Properties predicted by machine learning for materials that may not exist

We ran ML-r2SCAN on La6Sn3Se2 (space group I4/mmm, tetragonal) and found that its electrical resistivity at 300 K is 95 μΩ cm.
We ran ML-r2SCAN on HfCo2Ge2 (space group I4/mmm, tetragonal) and found that its electrical resistivity at 300 K is 21.6 μΩ cm.
When Zr2FeRh (space group P4/mmm, tetragonal) is calculated with ML-r2SCAN, the electrical resistivity at 300 K is 17.8 μΩ cm.
We ran ML-r2SCAN on Dy2Si4Ni9Pt (space group Pm, monoclinic) and found that its electrical resistivity at 300 K is 39.8 μΩ cm.
We ran ML-r2SCAN on Al2Co9NiPd (space group P4/mnc) and found that its electrical resistivity at 300 K is 10.8 μΩ cm.
We ran ML-PBEsol on FeMo3 (space group P-6m2, hexagonal) and found that its electrical resistivity at 300 K is 19.5 μΩ cm.
We ran ML-r2SCAN on LaAg2Si2 (space group P-31c, trigonal) and found that its electrical resistivity at 300 K is 17.1 μΩ cm.
We ran ML-r2SCAN on HfTi3N4 (space group Cmmm, orthorhombic) and found that its electrical resistivity at 300 K is 20.8 μΩ cm.
When Cu3Au3In (space group P-3m1, trigonal) is calculated with ML-r2SCAN, the electrical resistivity at 300 K is 7.4 μΩ cm.
We ran ML-r2SCAN on CaRhP2 (space group Fm-3m) and found that its electrical resistivity at 300 K is 55 μΩ cm.
When Ta3Te4Se2 (space group C2/m, monoclinic) is calculated with ML-r2SCAN, the electrical resistivity at 300 K is 156 μΩ cm.
We ran ML-r2SCAN on TaAuAl (space group P4/nmm, tetragonal) and found that its electrical resistivity at 300 K is 19.3 μΩ cm.
When TcN (space group F-43m) is calculated with ML-r2SCAN, the electrical resistivity at 300 K is 29.7 μΩ cm.
We ran ML-r2SCAN on ZrV3H8 (space group P6/mmm, hexagonal) and found that its electrical resistivity at 300 K is 40.5 μΩ cm.
When MgPt6Sb (space group Fm-3m, cubic) is calculated with ML-PBEsol, the electrical resistivity at 300 K is 41.5 μΩ cm.
When SrGa2Au (space group Cmcm, orthorhombic) is calculated with ML-PBEsol with spin–orbit coupling, the electrical resistivity at 300 K is 24.9 μΩ cm.
When Zr9Mn7Si6C4 (space group Cmcm, orthorhombic) is calculated with ML-PBEsol, the electrical resistivity at 300 K is 149 μΩ cm.
When BaMn9Nb2Al15 (space group Pmn21, orthorhombic) is calculated with ML-r2SCAN, the electrical resistivity at 300 K is 103 μΩ cm.
When Rb5Li2MgVHg19 (space group P3m1, trigonal) is calculated with ML-r2SCAN, the electrical resistivity at 300 K is 113 μΩ cm.
When LaIn3 (space group Pm-3m, cubic) is calculated with ML-r2SCAN, the electrical resistivity at 300 K is 18.1 μΩ cm.
We ran ML-PBEsol with spin–orbit coupling on MoPt5 (space group P6322, hexagonal) and found that its electrical resistivity at 300 K is 39.6 μΩ cm.
We ran ML-r2SCAN on Li2Pr2Ge3 (space group Cmcm, orthorhombic) and found that its electrical resistivity at 300 K is 69 μΩ cm.
We ran ML-r2SCAN on Ca4MgZnIn2 (space group R-3m, rhombohedral) and found that its electrical resistivity at 300 K is 28.2 μΩ cm.
When Cu2InGa2 (space group P63/mmc, hexagonal) is calculated with ML-r2SCAN, the electrical resistivity at 300 K is 8.7 μΩ cm.
When Ho2MnNb3Si5 (space group F-43m, cubic) is calculated with ML-r2SCAN, the electrical resistivity at 300 K is 135 μΩ cm.
We ran ML-PBEsol with spin–orbit coupling on MgPt2 (space group P6222, hexagonal) and found that its electrical resistivity at 300 K is 31.5 μΩ cm.
We ran ML-r2SCAN on BaPtAl3 (space group I4mm) and found that its electrical resistivity at 300 K is 23.2 μΩ cm.
We ran ML-PBEsol with spin–orbit coupling on Sm3NiSi2 (space group Pnma, orthorhombic) and found that its electrical resistivity at 300 K is 188 μΩ cm.
We ran ML-r2SCAN on LaTi2B6 (space group P-1, triclinic) and found that its electrical resistivity at 300 K is 24.3 μΩ cm.
When Ba3Sr2Mg2Au (space group R-3m, rhombohedral) is calculated with ML-r2SCAN, the electrical resistivity at 300 K is 83 μΩ cm.
We ran ML-r2SCAN on Ho8Sc4Al6Ga3Pd3 (space group R-3m, rhombohedral) and found that its electrical resistivity at 300 K is 134 μΩ cm.
We ran ML-r2SCAN on CoGa4 (space group R-3m, rhombohedral) and found that its electrical resistivity at 300 K is 22.1 μΩ cm.